Estimated by a model fitted to DFT

With ML-r2SCAN+rVV10, we obtain for a P6_3/mcm Ti5Si3 (0001)/P-62m Pt2Ge (10-10) stack an ideal work of separation of 4.43 J/m². Calculations on Hf(0001) on ZnAl2O4(001) (spinel structure) with ML-r2SCAN+rVV10 (remark: this method failed a lab check: a work of adhesion's change between two substrates) yield an ideal work of separation of 1.7 J/m². With ML-r2SCAN+rVV10, we obtain for P42/mnm RuO2(110) on Immm Na2PtO2(001) (remark: this method failed a lab check: work of separation) an ideal work of separation of 1.08 J/m². Calculations on a R32 Ni3S2 (10-11)/Fm-3m LiI (110) stack with ML-r2SCAN+rVV10 (remark: this method failed a lab check: work of separation) yield an ideal work of separation of 0.34 J/m². With ML-r2SCAN+rVV10, we obtain for a P4_2/n Zr3Ge (100)/Pnnm FeP2 (101) stack (remark: this method failed a lab check: work of separation) an ideal work of separation of 4.25 J/m². With ML-r2SCAN+rVV10, we obtain for P-6m2 NbN(10-10) on Pnma PtGe(011) an ideal work of separation of 1.18 J/m². With ML-r2SCAN+rVV10, we obtain for a Pm-3m KMgF3 (110)/P-4m2 Ga2AsP (112) [zincblende (110)] stack an ideal work of separation of 0.82 J/m². Calculations on CuZn (110) bonded to Si-ended Mo5Si3 (110) with ML-r2SCAN+rVV10 (remark: this method has passed no lab check, and failed one on pairs that react) yield an ideal work of separation of 2.59 J/m². Calculations on a P4/nmm BaHBr (001)/P-3m1 CaMg2As2 (0001) stack with ML-r2SCAN+rVV10 yield an ideal work of separation of 0.23 J/m². With ML-r2SCAN+rVV10, we obtain for a Fm-3m Pb (111)/I4/mcm Ni2B (110) stack an ideal work of separation of 2.81 J/m². Calculations on Fd-3m LuRh2(100) on I4/mcm Nb5Si3(110) with ML-r2SCAN+rVV10 yield an ideal work of separation of 4.46 J/m². Calculations on AgMg(110) on TiO2(001) (anatase structure) with ML-r2SCAN+rVV10 (remark: this method failed a lab check: a work of adhesion's change between two substrates) yield an ideal work of separation of 1.34 J/m². Calculations on a Pnma Cr3C (001)/Pmc2_1 ScAlN2 (110) [wurtzite (10-10)] stack with ML-r2SCAN+rVV10 (remark: this method failed a lab check: work of separation) yield an ideal work of separation of 3.72 J/m². Calculations on a Pm-3n Nb3Pt (110)/Pnma YAlO3 (001) stack with ML-r2SCAN+rVV10 (remark: this method failed a lab check: work of separation) yield an ideal work of separation of 2.25 J/m². Calculations on a P6_3/mmc La (0001)/Cmcm Fe3Al2Si4 (010) stack with ML-r2SCAN+rVV10 yield an ideal work of separation of 2.94 J/m². With ML-r2SCAN+rVV10, we obtain for a P-3m1 TiTe2 (0001)/P-31c Ti3O (0001) stack an ideal work of separation of 2.17 J/m².